monoclinic PdAgPt2 [No. 5] was studied in ML-r²SCAN, where its interband ε2 (0.75 eV) equals 78. Within ML-r²SCAN, Ca5Mg2Al [Pbam] is found to have a states at Fermi level of 0.7 per eV per atom. Within ML-r²SCAN, cubic Tb3Sb5O12 [No. 217] is found to have a largest harvesting figure of 0.6 GPa. orthorhombic K2RhOCl5 [No. 62] was studied in ML-r²SCAN+rVV10, where its estimated least direct gap slope with log volume equals 0.5 eV. Within ML-r²SCAN, hexagonal Zr3Co2NiAl3 [No. 189] is found to have an elastic constant (C13) of 122 GPa. triclinic MnB2O6 [No. 2] was studied in ML-r²SCAN+U and HSE06, where its refractive index equals 2.0. Within ML-r²SCAN, Y7Ta8VC16 [P-1] is found to have a largest atomic moment of 0.9 μB. monoclinic Ca3Rh2Si4 [No. 12] was studied in ML-r²SCAN, where its sunlight absorbed by an opaque piece equals 49 %. monoclinic Y6CSe5 [No. 12] was studied in ML-r²SCAN, where its reflectance (450 nm) equals 16 %. monoclinic CsInI4 [No. 14] was studied in ML-r²SCAN+rVV10 shifted to the HSE06 gap, where its refractive index at long wavelengths equals 2.0. Within ML-r²SCAN, rhombohedral AgYO2 [No. 166] is found to have an elastic constant (C33) of 302 GPa. Within ML-r²SCAN, orthorhombic ZnGa2Cu3Bi2Ru [No. 41] is found to have a states at the Fermi level of 0.35 per eV per atom. Within ML-r²SCAN, orthorhombic Nb6TiIr [No. 38] is found to have a states at the Fermi level of 0.9 per eV per atom. monoclinic B10H12Cl2N2Si [No. 12] was studied in ML-r²SCAN+rVV10, where its elastic constant (C33) equals 23 GPa. Within ML-r²SCAN+U, triclinic ZnNd2NiO5 [No. 1] (at T = 300 K) is found to have a lattice thermal conductivity in 100 nm grains of 2.2 W/(m K). Within ML-r²SCAN, trigonal La6FeGe2Te14 [No. 143] is found to have an elastic constant (C12) of 27 GPa. triclinic CdN2S2 [No. 2] was studied in ML-r²SCAN+rVV10 and PBEsol+U, where its refractive index equals 2.1. Within ML-r²SCAN, the (100) surface of ZnO [Fm-3m] is found to have an estimated gap at face of 1.5 eV. Within ML-r²SCAN+rVV10 with HSE06 band edges, Se-site F in monoclinic SrTeSe2 [No. 6] (under the most favorable growth conditions for the defect) (remark: further charges may be stable) is found to have a formation energy with Fermi level at valence band top (charge +1) of 0.9 eV. pyrochlore Lu2Mn2O7 was studied in ML-r²SCAN+U, where its vibrational free energy (1000 K) equals -201 meV/atom. Within ML-r²SCAN with spin–orbit coupling, triclinic ScAsS4 [No. 2] is found to have a conduction spin splitting of 0 meV. tetragonal BaPt2AsGe [No. 107] was studied in ML-r²SCAN, where its plasmonic quality −ε1/ε2 at 633 nm equals 0.2. Within ML-r²SCAN, tetragonal PdCuCa [No. 107] is found to have a rms Fermi velocity of 7.5 ×10⁵ m/s. Within ML-r²SCAN, orthorhombic Ta3Ga3B4Mo4 [No. 65] is found to have a sunlight absorbed by an opaque piece of 43 %.